# Predictions of a model fitted to DFT for known or invented materials

formula & symmetry & system & functional & remark & result \\
\hline
film of cubic Mg2Sn(111) on orthorhombic Sb2Se3(100), fit 2 & - & - & ML-r²SCAN+rVV10 with HSE06 band edges & - & E_v(Mg2Sn) - E_v(Sb2Se3) 1.4 eV \\
Zr4TiZn & No. 123 & - & ML-r²SCAN & - & plasma frequency ω_p 3.2 eV \\
non-crystalline Al0.72Ba0.28O0.3N0.71 & - & - & ML-r²SCAN+rVV10 & a learned potential made the glass & modulus of elasticity in tension 107 GPa \\
FrRaHgSb & F-43m & interstitial H, in the growth that favours it most & ML-r²SCAN+rVV10 with HSE06 band edges & further charges may be stable & E_form (E_F at midgap) 1.2 eV \\
TcSr2F11 & No. 140 & - & ML-r²SCAN & - & hole effective mass 9 m₀ \\
MnThN3H6Br3 & Cc & - & ML-r²SCAN and r²SCAN+rVV10 & - & ε_s 8 \\
Na2Li4BeNi2N6 & No. 35 & - & ML-r²SCAN, quasi-harmonic to first order & - & α_V/3 at room temperature (r2SCAN) 19 10⁻⁶/K \\
Cr2Gd2N3 & No. 166 & - & ML-r²SCAN & - & B_0 157 GPa \\
In0.5625Ga0.4375As/AlP on In0.75Al0.25As(001) & - & - & ML-HSE06 + SOC & this method failed a lab check & E_c(AlP) - E_c(In0.5625Ga0.4375As) 0.3 eV \\
Ta5Si3 contact to AlGaN2(0001) & - & - & ML-r²SCAN with HSE06 band edges & this method failed a lab check & Φ_Bn 1.7 eV \\
film of orthorhombic NiB(010) on tetragonal PbBrF(001) & - & - & ML-r²SCAN+rVV10 & this method failed a lab check & work of separation 0.4 J/m^2 \\
Hg2As3Br & C2/c & - & ML-r²SCAN+rVV10 & - & hole effective mass 0.7 m₀ \\
CsLiBiP3 & No. 5 & - & ML-r²SCAN & - & Tr(κ_L)/3 of the isotopically pure material at room temperature (BTE, r2SCAN functional) 0.8 W/(m·K) \\
Mg3Sc3Al4Ru2 & No. 65 & - & ML-r²SCAN & - & E_f -0.4 eV atom⁻¹ \\
non-crystalline Si0.7Sc0.19La0.11O1.28N0.38 & - & - & ML-r²SCAN & a learned potential made the glass & E_form -2.7 eV atom⁻¹ \\
Ti on amorphous HfSiO4 with 7 O/nm² between them & - & - & ML-r²SCAN & a learned potential made the glass; this method failed a lab check & EWF 4.1 eV \\